Output of a DFT surrogate for known or invented materials:

We ran ML-r²SCAN with hybrid band edges on a-Ir₀.₇Be₀.₃O₁.₇ deposited on ML MoS₂ (remark: a learned potential made the glass; this method failed a lab check) and found that its conduction band offset (Ir₀.₇Be₀.₃O₁.₇ relative to MoS₂) is 1.0 eV.
When sulfur-site nitrogen (N_S) in orthorhombic Sc₂S₃ (Fddd) is calculated with ML-r²SCAN with HSE06 band edges (remark: further charges may be stable), the acceptor ionization energy (0/−1) is 0.2 eV.
We ran ML-r2SCAN meta-GGA on TaCu on amorphous Al2O3 (remark: a learned potential made the glass) and found that its W_sep (unrelaxed) is 1.6 J/m².
When a film of ZrS₂(0001) on TeO₂(101) is calculated with ML-r²SCAN+rVV10 with HSE06 band edges, the VBO (ZrS₂ relative to TeO₂) is 0.0 eV.
When cadmium-site copper (Cu_Cd) in tetragonal ordered Cd₀.₅Zn₀.₅SiP₂ (I4̄) is calculated with ML-HSE06 hybrid DFT (remark: further charges may be stable), the acceptor ionization energy (0/−1) is 0.4 eV.
We ran ML-r²SCAN+U on cubic MnSeO₄ (F4̄3m) and found that its predicted E_gap is 3.2 eV.
We ran ML-r2SCAN meta-GGA on Ce3Cr4Pb3N12 (P-62m) and found that its electrical resistivity at 300 K is 107 micro-ohm cm.
When a film of SrMg₂N₂(0001) on InGaAs₂(100) [zincblende (110)] is calculated with ML-r²SCAN+rVV10 with HSE06 band edges, the VBO (SrMg₂N₂ relative to InGaAs₂) is -0.5 eV.
When the (011) surface of CaMgS2 (Pmma) is calculated with ML-r2SCAN meta-GGA, the IP is 5.4 eV.
When Ra2Cu14Bi7S22 (Immm) is calculated with ML-r²SCAN, from the Fermi surface, the mean plasma frequency is 1.3 eV.
When inverse spinel Ga₂NiO₄ (Imma) is calculated with ML-r²SCANh, the heat of formation is -1.9 eV atom⁻¹.
We ran ML-r2SCAN meta-GGA on tetragonal ordered Hg₀.₂₅Cd₀.₂₅Zn₀.₅Te (I4̄) and found that its ε∞ (r2SCAN) is 9.
When the (111) surface plane of orthorhombic Ca₂AuAs (Amm2) is calculated with ML-RPBE, the work function Φ is 3.2 eV.
When amorphous Sb₉₄As₃Te₃ is calculated with ML-r²SCAN with HSE06's shift (remark: a learned potential made the glass; this method failed a lab check), the predicted E_Tauc is 0.3 eV.
When Hf at infinite dilution in hexagonal Ru (P6₃/mmc) is calculated with ML-r2SCAN meta-GGA, the impurity solution energy relative to its pure element is -0.5 eV.
When the (010) surface plane of monoclinic MgAlGaGeAs₂P₂ (P2₁/c) is calculated with ML-r²SCAN+rVV10, the γ_surf is 0.9 J/m².
We ran ML-r²SCAN+rVV10 on monoclinic ordered Mg₀.₅Zn₀.₅F₂ (C2/m) and found that its mh is 4 m_e.
When amorphous Al47Y28Si19Ti6 oxide is calculated with ML-r2SCAN meta-GGA (remark: a learned potential made the glass), the predicted Eg including tail states is 3.6 eV.
We ran ML-r²SCAN with HSE06 band edges on the AlGaN₂(0001̄)/VPd₃ interface (remark: this method failed a lab check) and found that its Schottky barrier height for electrons is 2.4 eV.
We ran ML-r²SCAN+rVV10 on amorphous Sc₀.₆₈Hf₀.₃₂O₀.₆₆N₀.₆₆ (remark: a learned potential made the glass) and found that its dens. is 6.0 g cm⁻³.
We ran ML-r2SCAN meta-GGA on La3Ru8P8 (P4/mmm) and found that its plasma frequency is 3.2 eV.
We ran ML-r²SCAN+rVV10 with HSE06 band edges on monolayer BiOI on Td-WTe2 (remark: this method failed a lab check) and found that its Schottky barrier height for electrons is -0.1 eV.
We ran ML-DD-RSH-CAM on a magnesium-on-cadmium antisite defect (Mg_Cd) in rhombohedral RaMgCdO₃ (R3̄m) (remark: further charges may be stable) and found that its (+1/0) charge transition level above the VBM is 1.0 eV.
When tetragonal ZrTi₂Ga₅ (I4/mmm) is calculated with ML-r2SCAN meta-GGA, the heat of formation is -0.5 eV atom⁻¹.